orthorhombic cobalt oxyhydroxide (CoO(OH)) in Pmn21 was studied in ML-r2SCAN+U (remark: without LO-TO splitting), where its highest zone-center phonon equals 2422 cm-1.
cubic ordered GaSb0.75P0.25 in P-43m was studied in ML-r2SCAN+rVV10 (remark: without LO-TO splitting), where its highest zone-center phonon equals 311 cm-1.
Within ML-r2SCAN+rVV10, Rb2ZnCl4 in Pnma (remark: without LO-TO splitting) is found to have a highest zone-center phonon of 325 cm-1.
Within ML-r2SCAN+rVV10, rhombohedral thallium lead telluride (Tl2PbTe2) in R-3m (remark: without LO-TO splitting) is found to have a highest zone-center phonon of 105 cm-1.
orthorhombic cobalt palladium platinum oxide (CoPdPt2O6) in Cmmm was studied in ML-r2SCAN+U (remark: without LO-TO splitting), where its highest zone-center phonon equals 741 cm-1.
Within ML-r2SCAN+U+rVV10, orthorhombic titanium vanadium oxide (TiV2O6) in Pmn21 (remark: without LO-TO splitting) is found to have a highest zone-center phonon of 825 cm-1.
Within ML-r²SCAN, tetragonal lithium perrhenate (LiReO4) in P42/nmc (remark: without LO-TO splitting) is found to have a highest zone-center phonon of 1003 cm-1.
Within ML-r²SCAN, orthorhombic LiInSeS in Pmc21 (remark: without LO-TO splitting) is found to have a highest zone-center phonon of 386 cm-1.
monoclinic ZnSO4·H2O in C2/c was studied in ML-r2SCAN+U (remark: without LO-TO splitting), where its highest zone-center phonon equals 3296 cm-1.
monoclinic Li-Nb-Bi compound Li11NbBi5 in Cm was studied in ML-r²SCAN (remark: without LO-TO splitting), where its highest zone-center phonon equals 398 cm-1.
Within ML-r²SCAN, NiNp2S5 in C2/c (remark: without LO-TO splitting) is found to have a highest zone-center phonon of 346 cm-1.
Within ML-r2SCAN+rVV10, RaPb4Se5 in Immm (remark: without LO-TO splitting) is found to have a highest zone-center phonon of 152 cm-1.
monoclinic BaGa2Ge2O8 in P21/c was studied in ML-r²SCAN (remark: without LO-TO splitting), where its highest zone-center phonon equals 902 cm-1.
AgGaO2 in Pna21 was studied in ML-HSE (remark: without LO-TO splitting), where its highest zone-center phonon equals 762 cm-1.
Within ML-r²SCAN, HoAuTh in F-43m (remark: without LO-TO splitting) is found to have a highest zone-center phonon of 112 cm-1.
Within ML-r2SCAN+rVV10, cubic cesium tellurium bromide (Cs2TeBr6) in Fm-3m (remark: without LO-TO splitting) is found to have a highest zone-center phonon of 194 cm-1.
trigonal silver platinum gallium oxide (AgPtGaO4) in P321 was studied in ML-r²SCAN (remark: without LO-TO splitting), where its highest zone-center phonon equals 658 cm-1.
orthorhombic iron antimonate (FeSbO4) in Pnc2 was studied in ML-r2SCAN+U (remark: without LO-TO splitting), where its highest zone-center phonon equals 769 cm-1.
Within ML-r2SCAN+U, Hf3V8Sb4O28 in C2 (remark: without LO-TO splitting) is found to have a highest zone-center phonon of 835 cm-1.
Ba2HfZrSe2S4 in P21/c was studied in ML-r2SCANh (remark: without LO-TO splitting), where its highest zone-center phonon equals 407 cm-1.
GeSn3 in R-3m was studied in ML-r2SCAN+rVV10 (remark: without LO-TO splitting), where its highest zone-center phonon equals 197 cm-1.
Within ML-GGA-PBEsol, monoclinic ZnGaAlTiO6 in Cm (remark: without LO-TO splitting) is found to have a highest zone-center phonon of 762 cm-1.
Within ML-r²SCAN, CuSnGaS3 in Cm (remark: without LO-TO splitting) is found to have a highest zone-center phonon of 349 cm-1.
rhombohedral Cd4Ga4P4SO3 in R3m was studied in ML-r2SCAN+rVV10 (remark: without LO-TO splitting), where its highest zone-center phonon equals 548 cm-1.
orthorhombic SrAu2(SO4)4 in Fddd was studied in ML-r²SCAN (remark: without LO-TO splitting), where its highest zone-center phonon equals 1319 cm-1.
monoclinic lithium phosphate (Li3PO4) in P2/c was studied in ML-r2SCANh (remark: without LO-TO splitting), where its highest zone-center phonon equals 1083 cm-1.
Within ML-r²SCAN, monoclinic silver scandium zirconium telluride (AgScZr2Te6) in C2/m (remark: without LO-TO splitting) is found to have a highest zone-center phonon of 221 cm-1.
Within ML-r2SCAN+U, orthorhombic iron tantalum oxide (FeTaO3) in Pnma (remark: without LO-TO splitting) is found to have a highest zone-center phonon of 772 cm-1.
trigonal Cd4O3(OH)2 in P-3m1 was studied in ML-r2SCAN+D4 (remark: without LO-TO splitting), where its highest zone-center phonon equals 3684 cm-1.
Within ML-r2SCAN+U, orthorhombic lithium erbium oxide (LiErO2) in Pnma (remark: without LO-TO splitting) is found to have a highest zone-center phonon of 691 cm-1.
Within ML-r²SCAN, orthorhombic lithium hafnium platinum carbide (LiHfPt3C) in Pnma (remark: without LO-TO splitting) is found to have a highest zone-center phonon of 813 cm-1.
Within ML-r2SCAN+rVV10, Bi2O in P-3m1 (remark: without LO-TO splitting) is found to have a highest zone-center phonon of 361 cm-1.